Surrogate-model predictions

Formula	Functional	Remark	Result
Pmmn Ag3Sn(001) on P63/mmc MoSe2(0001)	ML-estimated r2SCAN+rVV10	this method failed a lab check: work of separation	separation work 0.5 J/m²
LaMg₂(110)/SmRh(110)	ML-estimated r2SCAN+rVV10	-	separation work 2.25 J/m²
C2/m Nb2Se(100) on P63/mmc Nb2AlC(10-10)	ML-estimated r2SCAN+rVV10	-	separation work 1.85 J/m²
ε-GaSe(0001)/Cs₂SnCl₆(111)	ML-estimated r2SCAN+rVV10	-	separation work 0.24 J/m²
WN(0001)/Ge(100)	ML-estimated r2SCAN+rVV10	this method failed a lab check: work of separation	separation work 3.4 J/m²
Nb₂Se₃(101̄)/Pt₃Si(101̄)	ML-estimated r2SCAN+rVV10	-	separation work 0.99 J/m²
Nb₅B₆(010)/TaNi₂(110)	ML-estimated r2SCAN+rVV10	-	separation work 4.61 J/m²
TiTc(110)/AlP(110)	ML-estimated r2SCAN+rVV10	this method failed a lab check: work of separation	separation work 3 J/m²
Ir₂Si(100)/Ba₃SnO(110)	ML-estimated r2SCAN+rVV10	-	separation work 2.21 J/m²
HfB₂(101̄1)/TaB(010)	ML-estimated r2SCAN+rVV10	-	separation work 5.19 J/m²
Fd-3m HfW2(110) on Fm-3m ScB12(100)	ML-estimated r2SCAN+rVV10	-	separation work 5.71 J/m²
Ir₃Si(101)/LuRh₂(111)	ML-estimated r2SCAN+rVV10	-	separation work 4.81 J/m²
LiGa(111)/MgB₂(101̄1)	ML-estimated r2SCAN+rVV10	-	separation work 1.37 J/m²
Bi(0001) on TiAl-ended Ti3AlN(111) (antiperovskite structure)	ML-estimated r2SCAN+rVV10	this method has passed no lab check, and failed one on pairs that react	ideal work of separation (W_sep) 1.38 J/m²
C2/m Sc2Si2O7(010) on Fm-3m Na2O(111)	ML-estimated r2SCAN+rVV10	-	separation work 1.53 J/m²
TaSb₂(001)/CaSb₂O₆(112̄0)	ML-estimated r2SCAN+rVV10	this method failed a lab check: work of separation	separation work 4.06 J/m²